Predictions of a model fitted to DFT for materials that may not exist (not calculations):

Calculations on a NiBi2/ZnO(000-1) Schottky contact with ML-r2SCAN with HSE06 band edges (remark: this method failed a lab check) yield an n-SBH of 0.54 eV.
With ML-r2SCAN+rVV10, we obtain for monolayer MoTe2 on 1T-TaSe2 a work of separation without relaxation of 0.33 J m⁻².
With ML-r2SCAN with HSE06 band edges, we obtain for an oxygen self-interstitial in Zr8O15H2 [No. 25] (in the growth that favours it most) (remark: further charges may be stable) a formation energy (EF = Eg/2) of 1.23 eV.
With ML-r2SCAN meta-GGA, we obtain for Cr4AlZnN2 [No. 187] a plasma frequency of 1.86 eV.
Calculations on La2Au3In5 [No. 36] with ML-r2SCAN meta-GGA yield an estimated bandgap energy of 0.00 eV.
With ML-HSE06 + SOC, we obtain for the Al0.125In0.875P/In0.4375Ga0.5625As0.8125P0.1875 interface on GaAs(001) (remark: this method failed a lab check) a valence band offset of the first layer with respect to the second layer of -0.46 eV.
With ML-r2SCAN meta-GGA, we obtain for a neutral O vacancy in Sc2O3 [Ia-3] (O-rich) an energy of formation of 6.95 eV.
Calculations on Na2Sr3LiNpU2O15 [No. 15] with ML-r2SCANh yield a high-frequency dielectric constant of 3.74.
With ML-r2SCAN meta-GGA, we obtain for amorphous 30.4Lu2O3-55.1SiO2-14.5Ga2O3 (mol%) (remark: a learned potential made the glass) a static relative permittivity of 9.7.
Calculations on Cs3InBiI7Br6 [No. 1] with ML-r2SCAN and r2SCAN+rVV10 yield a high-frequency dielectric constant of 4.16.
Calculations on Hf3Mo on amorphous Al2O3 with ML-r2SCAN meta-GGA (remark: a learned potential made the glass) yield an ideal work of separation with unrelaxed surfaces of 3.74 J m⁻².
With ML-r2SCAN meta-GGA, we obtain for Hg3PbS4 [No. 146] (at 300 K) a lattice contribution to thermal conductivity in the isotopically pure limit of 0.46 W/m·K.
With ML-r2SCAN+rVV10 with HSE06 band edges, we obtain for the In(101)/Al2O3(100) (β-gallia structure) interface an n-SBH of 2.43 eV.
With ML-r2SCAN+rVV10, we obtain for a-Sn4Te85S11 (remark: a learned potential made the glass) a Young's modulus of 19.6 GPa.
Calculations on Sc4Ni2Ga5 [I-42m] with ML-r2SCAN meta-GGA yield a formation enthalpy of -0.61 eV/atom.
Calculations on two-layer ZrNbSe4 with ML-r2SCAN+rVV10 (remark: this method failed a lab check) yield a W_sep of 0.339 J m⁻².
With ML-r2SCAN+rVV10, we obtain for C7H15FO4 [No. 4] an average electron effective mass of 3.4 m_0.
Calculations on MoRu on amorphous Al2O3, interfacial oxygen 2 nm⁻² with ML-r2SCAN meta-GGA (remark: a learned potential made the glass) yield an ideal work of separation with unrelaxed surfaces of 2.16 J m⁻².
Calculations on amorphous Al68Ta18Si14 oxide with ML-r2SCAN meta-GGA (remark: a learned potential made the glass) yield a per-atom formation energy of -3.06 eV/atom.
Calculations on GeNbO4(1 0 1) surface [No. 7] with ML-DFT (PBEsol) yield an ionization energy of 6.41 eV.
Calculations on LaIn4Cu6Ni [P21212] with ML-r2SCAN meta-GGA yield a plasma frequency of 3.88 eV.
With ML-r2SCAN+rVV10, we obtain for MnVO3 [No. 15] (remark: without LO-TO splitting) an ω_max(Γ) of 748 1/cm.
With ML-r2SCAN+rVV10 on a learned potential's paths, we obtain for Va_Sb migration in In3GaSb4 [No. 215] (ion charge: -3, path: the easiest) a diffusion barrier of 1.63 eV.
With ML-r2SCAN+rVV10 with HSE06 band edges, we obtain for ML α-In2Se3 (tetrahedral In down) in contact with graphite (remark: this method failed a lab check) an n-SBH of 0.54 eV.